Compound & Symmetry & System & Functional & Result \\
\hline
cubic ordered HgSe$_{0.75}$S$_{0.25}$ (211) & P$\bar{4}$3m & - & ML-RPBE & DFT (RPBE) adsorption energy for O* 2.09 eV \\
triclinic Ir$_{2}$AsO$_{5}$ (001) & P$\bar{1}$ & - & ML-r2SCAN meta-GGA & adsorption energy of OOH calculated with the r²SCAN functional 3.73 eV \\
yttrium scandium gallium garnet (Y$_{3}$Sc$_{2}$Ga$_{3}$O$_{12}$) & - & (110) surface & an ML model of the study of adsorption in HSE06 (starting from r2SCAN's structures) & HSE06 adsorption energy of OH -0.10 eV \\
tetragonal HfGa$_{2}$ (101) & I4$_{1}$/amd & - & ML-RPBE & DFT (RPBE) adsorption energy for H* -0.26 eV \\
rhombohedral SnBiPSe (11$\bar{2}$0) & R3m & - & ML-RPBE & DFT (RPBE) adsorption energy for H* 0.26 eV \\
BeSe2 & Pa-3 & (210) surface & an ML model of the study of adsorption in HSE06 (starting from r2SCAN's structures) & HSE06 adsorption energy of CO -0.65 eV \\
orthorhombic PtCu$_{2}$Au$_{5}$ (201) & Pbam & - & ML-RPBE & DFT (RPBE) adsorption energy for H* -0.17 eV \\
Cr3C2 & Pnma & (001) surface & ML-r2SCAN meta-GGA & adsorption energy of OH calculated with the r²SCAN functional -1.73 eV \\
monoclinic As$_{2}$SSe$_{2}$ (100) & C2/m & - & ML-RPBE & DFT (RPBE) adsorption energy for H* 1.04 eV \\
tetragonal Y$_{3}$Rh$_{4}$Al (112) & P4/mmm & - & ML-r2SCAN meta-GGA & meta-GGA (r2SCAN) adsorption energy for *O -1.92 eV \\
rhombohedral Rh$_{2}$Pd$_{3}$ (01$\bar{1}$5) & R$\bar{3}$m & - & an ML model of the study of adsorption in HSE06 (starting from r2SCAN+rVV10's structures) & hybrid-DFT (HSE06) adsorption energy for *S -2.11 eV \\
triclinic AlGe$_{10}$Bi$_{2}$Rh$_{11}$ (010) & P1 & - & an ML model of the study of adsorption in HSE06+D4 (starting from r2SCAN's structures) & CH$_{3}$ adsorption energy (HSE06+D4) 0.30 eV \\
triclinic NaTm(SO$_{4}$)$_{2}$ (001) & P$\bar{1}$ & - & an ML model of the study of adsorption in HSE06 (starting from r2SCAN's structures) & hybrid-DFT (HSE06) adsorption energy for *F 2.09 eV \\
orthorhombic SrPdMg (101) & Pnma & - & an ML model of the study of adsorption in HSE06+D4 (starting from r2SCAN+rVV10's structures) & adsorption energy ΔE_H calculated with HSE06+D4 -0.55 eV \\
Ca3Cu4 & Immm & (112) surface & an ML model of the study of adsorption in HSE06 (starting from r2SCAN's structures) & hybrid-DFT (HSE06) adsorption energy for *O -1.49 eV \\
HfThC2 & R-3m & (10-14) surface & ML-RPBE & CH$_{3}$ adsorption energy using the revised PBE functional of Hammer, Hansen and Nørskov 0.44 eV \\
cubic Laves phase PuIr$_{2}$ (100) & - & - & an ML model of the study of adsorption in HSE06+D4 (starting from r2SCAN's structures) & adsorption energy ΔE_O calculated with HSE06+D4 -1.11 eV \\
Sc2Ir3Si & P63/mmc & (10-11) surface & ML-r2SCAN meta-GGA & adsorption energy of NH$_{3}$ calculated with the r²SCAN functional -1.30 eV \\
tetragonal Nb$_{5}$Ga$_{2}$Ge (213) & I4/mcm & - & ML-r2SCAN meta-GGA & meta-GGA (r2SCAN) adsorption energy for *N -2.77 eV \\
triclinic Li$_{4}$Pd$_{2}$Sn (10$\bar{3}$) & P1 & - & ML-r2SCAN meta-GGA & meta-GGA (r2SCAN) adsorption energy for *O -1.66 eV \\
monoclinic NiBSb$_{2}$ (10$\bar{1}$) & P2/m & - & ML-r2SCAN meta-GGA & meta-GGA (r2SCAN) adsorption energy for *H -0.02 eV \\
tetragonal CaSiAs$_{2}$ (100) & I$\bar{4}$2d & - & an ML model of the study of adsorption in HSE06+D4 (starting from r2SCAN+rVV10's structures) & H$_{2}$O adsorption energy (HSE06+D4) -1.02 eV \\
cubic VN (100) & Fm$\bar{3}$m & - & ML-RPBE & DFT (RPBE) adsorption energy for H* 0.27 eV \\
cubic SnPtTe (100) & P2$_{1}$3 & - & an ML model of the study of adsorption in HSE06+D4 (starting from r2SCAN+rVV10's structures) & adsorption energy ΔE_S calculated with HSE06+D4 -0.10 eV \\
monoclinic HfNb$_{2}$S$_{9}$ (10$\bar{1}$) & P2$_{1}$/m & - & ML-RPBE & DFT (RPBE) adsorption energy for H* 0.61 eV \\
VB & Cmcm & (131) surface & ML-RPBE & DFT (RPBE) adsorption energy for H* -0.70 eV \\
monoclinic Cr$_{3}$MnAs$_{4}$ (001) & P2/m & - & ML-r2SCAN meta-GGA & adsorption energy of CH$_{3}$ calculated with the r²SCAN functional 0.59 eV \\
VPtZn4 & P4mm & (001) surface & ML-RPBE & DFT (RPBE) adsorption energy for H* -0.01 eV \\
cubic Co$_{2}$VGe (110) & Fm$\bar{3}$m & - & ML-RPBE & DFT (RPBE) adsorption energy for H* -0.67 eV \\
ZnIn2Te4 & I-4 & (110) surface & ML-r2SCAN meta-GGA & meta-GGA (r2SCAN) adsorption energy for *H 0.54 eV \\
Sr8CaMo2PtN8 & I41/a & (001) surface & an ML model of the study of adsorption in HSE06 (starting from r2SCAN+rVV10's structures) & HSE06 adsorption energy of CO -1.65 eV \\
CaZnSe2 & P-4m2 & (001) surface & ML-RPBE & OH adsorption energy using the revised PBE functional of Hammer, Hansen and Nørskov 0.95 eV \\